Surrogate-model predictions

[ML-estimated r²SCAN+rVV10] P6_3/mmc Ru(10-11) with a Fddd TiSi2(010) overlayer: work of separation (WoS) = 4.91 J/m²
[ML-estimated r²SCAN+rVV10] P63mc CdS(10-10) on P-1 HfZrO4(110) [baddeleyite (110)]: work of separation (WoS) = 1.04 J/m²
[ML-estimated r²SCAN+rVV10] Fm-3m K2S(111) with a Pmc2_1 InGaN2(100) [wurtzite (11-20)] overlayer: work of separation (WoS) = 0.57 J/m²
[ML-estimated r²SCAN+rVV10] P-3m1 ThCu2P2(0001) with a P-3m1 HfTe2(0001) overlayer (remark: this method failed a lab check: work of separation): work of separation (WoS) = 0.85 J/m²
[ML-estimated r²SCAN+rVV10] P-6m2 MoP(0001) on Pm-3m TbHg(100): work of separation (WoS) = 3.83 J/m²
[ML-estimated r²SCAN+rVV10] P4mm PbTiO3(100) with a Fm-3m Co2MnSi(111) overlayer (remark: this method failed a lab check: work of separation): work of separation (WoS) = 2.09 J/m²
[ML-estimated r²SCAN+rVV10] P-62m CaAgP(10-10) with a P6_3mc CdSe(10-10) overlayer: work of separation (WoS) = 1.49 J/m²
[ML-estimated r²SCAN+rVV10] Pnma Ca2Ge(100) with an I-4 Ni3P(101) overlayer (remark: this method failed a lab check: work of separation): work of separation (WoS) = 2.04 J/m²